The following values are all machine-learning estimates of the named functional's results, rather than calculations or measurements. Some random noise has been added.

The value we adopt for the estimated hybrid DFT (HSE06) binding energy for neutral defects (positive = bound) of a complex of a molybdenum substitutional and a molybdenum substitutional in diamond cubic elemental silicon is 1.5 eV.
Note that the estimated DFT (r2SCAN) bulk-to-interface segregation energy for an interstitial Ta atom in the interfacial region of TaPd2/Ge (110) (remark: an idealized interface) is -3.64 eV.
Turning to the S–C complex (S_{i}–C_{Hf}) in zircon-type hafnium silicate, the estimated hybrid DFT (HSE06) binding energy (positive if they attract) (between neutral defects) amounts to 3.44 eV.
When the dopant-decorated vacancy P2ZnV in diamond cubic silicon (Fd-3m) (remark: all defects neutral) is treated with estimated hybrid DFT (HSE06), the total vacancy-dopant binding energy is about 5.00 eV.
If you need the binding energy of the complex (neutral pair from neutral constituents, isolated defects minus complex) for Ga on Ge's site next to Ga on Ge's site in zinc-blende SiGe (F-43m, an ordered alloy), estimated hybrid DFT (HSE06) gives 0.5 eV.
The estimated hybrid DFT (HSE06) value of the Eb (neutral defects, isolated defects minus complex) for H on O's site next to interstitial Li in theta-Al2O3 (C2/m) is 2.41 eV.
In estimated DFT (r2SCAN), the work of separation (relaxed separated slabs minus the joined interface, per unit area, with the impurity on its preferred side) associated with Al-terminated 211 MAX-type Ti2AlN (0001) covered first with C at a dose of 1.1e15 cm^-2 and then with Cd (0001) (remark: not checked against measurements) is 0.3 J m⁻².
The relaxed work of adhesion for Cu (111) in contact with orthorhombic perovskite-type LaScO3 (100) across an interface containing 8.0 atoms of N per square nanometre (remark: this method failed a lab check: a work of adhesion's change between two substrates), according to estimated r²SCAN+rVV10, is 0.4 J m⁻².
Within the estimated hybrid DFT (HSE06) approximation, the neutral complex binding energy for the 1NN complex of one As atom in place of a host W atom with the As_Se substitutional defect in monolayer WSe2 takes the value 0.5 eV.
Estimated DFT (r2SCAN) puts the interfacial dopant segregation energy for interstitial Ni at the buried interface of a-B0.9Hf0.1O1.55-covered Si (001) (remark: an idealized interface; a learned potential made the glass) at -0.4 eV.
For reference, the estimated r²SCAN+rVV10 interfacial work of separation for the interface between Pd (111) and ZrO2 (111) (baddeleyite type) containing B impurities at 1.3e15 cm⁻² (remark: this method failed a lab check: a work of adhesion's change between two substrates) is about 1.53 J m⁻².
Based on estimated hybrid DFT (HSE06), the Eb (positive = bound) for neutral defects for the complex formed by a B atom occupying a Ga lattice site and a Bi atom occupying an As lattice site in GaAs is estimated at 0.4 eV.
Within estimated hybrid DFT (HSE06), the neutral-interstitial binding energy for one Cr atom in an interstitial position added to a vacancy with three C on neighbouring lattice sites in Si-I comes to 3.04 eV.
Using estimated hybrid DFT (HSE06), we find that the interstitial trapping energy for diamond cubic Si (Fd-3m, no. 227) containing an interstitial Ru atom attached to a monovacancy with two In substituted in its first shell (remark: all defects neutral) is about 2.6 eV.
[estimated DFT (r2SCAN)] The segregation energy (final minus initial energy as the dopant leaves the semiconductor interior for the best interface site) for a single Nb interstitial at the interface of Pd (fcc) on SiGe (110) (remark: an idealized interface) is -1.7 eV.
In the case of substitutional S on the Si site placed at the Pt2Sn3-on-Si (111) interface (remark: an idealized interface), the solute segregation energy (energy with the dopant at its preferred interface site less that with it in the semiconductor) from estimated DFT (r2SCAN) is -1.26 eV.
What does estimated DFT (r2SCAN) give for the solute segregation energy (energy with the dopant at its preferred interface site less that with it in the semiconductor) of substitutional C sitting between the Sc (hcp) film and the Si (001) surface (remark: an idealized interface)? -0.7 eV.
